{"formula": "Pd₃Sn(111) [Pm3̄m] on MgS(100) [Fm3̄m]", "xc": "ML-r2SCAN+rVV10", "remark": "this method failed a lab check", "work of separation [J/m²]": 0.87}
{"formula": "AgTaO₃–Ba₀.₅Ca₀.₅Hf₀.₂₅Ti₀.₇₅O₃ heterointerface on a (001) KTaO₃ substrate", "xc": "an ML model of a dielectric-dependent hybrid + SOC", "remark": "this method failed a lab check", "electron barrier from the first layer into the second [eV]": -0.18}
{"formula": "glassy Si–Sn–Ca–O–N (17.3 at.% Si, 13.8 at.% Sn, 4.2 at.% Ca, 60.7 at.% O and 3.9 at.% N)", "xc": "ML-r2SCAN with HSE06's shift", "remark": "a learned potential made the glass; this method failed a lab check", "estimated Tauc gap [eV]": 3.83}
{"formula": "Ag₂GeS₃(100) [Cmc2₁] on Sr₂NI(0001) [R3̄m]", "xc": "ML-r2SCAN+rVV10", "remark": "this method failed a lab check", "work of separation [J/m²]": 0.22}
{"formula": "Ba₂La₂Bi₃", "sg": "I2₁3, #199", "xc": "ML-r2SCAN+rVV10", "shear modulus [GPa]": 19.3}
{"formula": "Mg₂Be₂Cr₂HgS₈", "sg": "P1̄, #2", "xc": "ML-r2SCAN and r2SCAN+rVV10", "static dielectric constant": 11.9}
{"formula": "rock-salt gadolinium arsenide", "xc": "ML-r2SCAN", "plasma frequency [eV]": 1.56}
{"formula": "β-Al₀.₇₅In₀.₅Ga₀.₇₅O₃–β-AlIn₀.₅Ga₀.₅O₃ heterointerface on a (001) β-Al₀.₅Ga₁.₅O₃ substrate", "xc": "an ML model of a dielectric-dependent hybrid + SOC", "remark": "this method failed a lab check", "hole barrier from the first layer into the second [eV]": 0.07}
{"formula": "CrB/InAs(001) interface", "xc": "ML-r2SCAN", "interface energy [J/m²]": 2.07}
{"formula": "Ba0.5Pb0.5TiO3/K0.5Na0.5TaO3 on Sr0.5Pb0.5ZrO3(001)", "xc": "an ML model of a dielectric-dependent hybrid + SOC", "remark": "this method failed a lab check", "electron barrier from the first layer into the second [eV]": 0.36}
{"formula": "Ir(001) on Ta2O5(110) (B-type pentoxide structure)", "xc": "ML-r2SCAN+rVV10 with HSE06 band edges", "electron barrier [eV]": 2.11}
{"formula": "ordered NaBr₀.₂₅Cl₀.₇₅", "sg": "Pm3̄m, #221", "case": "temperature: 300", "xc": "ML-r2SCAN+rVV10", "mean lattice thermal conductivity with one isotope of each element at 300 K by the Boltzmann equation in r2SCAN [W/(m K)]": 2.51}
{"formula": "YOF (yttrium oxyfluoride)", "sg": "R3̄, #148", "case": "F antisite on the O site (FO)", "xc": "ML-r2SCAN with HSE06 band edges", "remark": "further charges may be stable", "transition level above valence band (0/-1) [eV]": 6.11}
{"formula": "Ca₅Ge₂PbSe₂N₈", "sg": "P2₁2₁2₁, #19", "xc": "ML-r2SCAN+rVV10", "estimated band gap [eV]": 2.27}
{"formula": "Rb2NiSe3", "sg": "P-1", "case": "Ba on Rb's site", "xc": "ML-r2SCAN+rVV10 with HSE06 band edges", "remark": "further charges may be stable", "transition level above valence band (+1/0) [eV]": 1.13}
{"formula": "amorphous Hf75Ti25", "xc": "ML-r2SCAN", "remark": "a learned potential made the glass", "density [g/cm³]": 11.88}
{"formula": "Rb₂CdO₂", "sg": "P2₁/c, #14", "xc": "ML-HSE06", "estimated band gap [eV]": 2.46}
{"formula": "C₁₈H₁₈OSi", "sg": "P3m1, #156", "xc": "ML-r2SCAN", "bulk modulus [GPa]": 9.2}
{"formula": "BaCa₂O₃", "sg": "P3̄m1, #164", "xc": "ML-r2SCAN", "remark": "without LO-TO splitting", "highest zone-center phonon [cm⁻¹]": 491}
{"formula": "C2/m HgCdO2(100) on Fm-3m CaF2(111)", "xc": "ML-r2SCAN+rVV10", "remark": "this method failed a lab check", "work of separation [J/m²]": 0.52}
{"formula": "Ni2RhSe2", "sg": "P-1", "xc": "ML-r2SCAN", "bulk modulus [GPa]": 119}
{"formula": "Na₅In₄I₉", "sg": "I4/mmm, #139", "case": "(001) surface plane", "xc": "ML-r2SCAN+rVV10", "surface energy [J/m²]": 0.18}
{"formula": "W(110)/SrO-ended SrTiO₃(001)", "xc": "ML-r2SCAN+rVV10", "remark": "this method failed a lab check", "work of separation [J/m²]": 1.15}
{"formula": "VFe₄Co", "sg": "P4/mmm, #123", "xc": "ML-r2SCAN", "plasma frequency [eV]": 4.55}
{"formula": "TiPt5Zn4", "sg": "P4/mmm", "xc": "ML-r2SCAN", "formation energy [eV per atom]": -0.72}
{"formula": "P-3m1 BaMg2As2(0001) on F-43m CdTe(110)", "xc": "ML-r2SCAN+rVV10", "remark": "this method failed a lab check", "work of separation [J/m²]": 0.52}
{"formula": "TaMn2Be7Al2Cu4", "sg": "I4mm", "xc": "ML-r2SCAN", "plasma frequency [eV]": 3.23}
{"formula": "SrSc₃As₃", "sg": "P3m1, #156", "xc": "ML-r2SCAN", "estimated band gap [eV]": 0.00}
{"formula": "Ba₂ZnAsP", "sg": "Cmc2₁, #36", "xc": "ML-r2SCAN+rVV10", "electron effective mass [electron masses]": 0.33}
{"formula": "Sr₂Sc₄FeSb₂W₇", "sg": "Cmcm, #63", "xc": "ML-r2SCAN", "bulk modulus [GPa]": 92}
{"formula": "Ti₅N₄", "sg": "P3̄m1, #164", "xc": "ML-r2SCAN", "bulk modulus [GPa]": 245}
{"formula": "glassy Y–Zr–Ta–Hf–O (20.7 at.% Y, 9.4 at.% Zr, 3.3 at.% Ta, 2.9 at.% Hf and 63.8 at.% O)", "xc": "ML-r2SCAN+rVV10", "remark": "a learned potential made the glass", "Young's modulus [GPa]": 123}